At the ML-DFT-r2SCAN level, the strontium gallium zirconium nitride Sr2GaZr2N5 in P3m1 shows a shear elastic modulus of 92 GPa.